Estimates, from a fitted model

# ML-estimated transverse sound velocity [km/s]; ML-estimated enthalpy of formation [eV/atom]
MoBaH4O6 is 2.02 -1.78
Ba0.42Ni4Sb5.9Sn6.1 is 2.44 -0.27
Mn6Sc5Yb3Si9 is 3.64 -0.69
Ti3SiCN is 5.5 -1.23
Cu0.05Ag0.95InTe2 (I-42d) is 1.53 -0.29
MgTbRbS3 is 2.42 -1.98
Pd6CrV is 2.55 -0.15
K8Zn15.64Cu2.36Sb28 is 1.92 -0.27
NiCe2 (I4/mcm) is 1.48 -0.25
FCl is 1.46 -0.50
SnBe2O4 is 4.44 -2.58
WYSr2O6 is 3.19 -3.10
MnFeTe4Er is 1.69 -0.74
SnGaS3 is 2.08 -0.67
Mn1.071Ag0.0184Cu0.0016Zn0.009Te is 1.86 -0.53
AuGdSrSe3 (Cmcm) is 1.86 -1.65
Ni2AlGe is 2.44 -0.47
ZnV2TiSb2 is 2.96 -0.37
Mg2SiH2O5 is 4.11 -2.59
La0.99Nd0.01B6 is 5.2 -0.55
Ti2BiS4 is 2.45 -1.22
Zn0.2Mg1.8Si0.79Sn0.2As0.01 is 4.07 -0.23
MoC is 5.1 -0.19
Ni2TiCdSb2 is 2.46 -0.46
PbS2 is 1.94 -0.36
AuNb2Al is 2.70 -0.33
Bi2Ti3Al is 2.44 -0.38
GeTa3Sb6 is 2.58 -0.24
SiF3 is 1.91 -3.02
MoFe3 is 3.39 0.02
AgYAs is 2.55 -0.97
V2Co10Er is 2.92 -0.13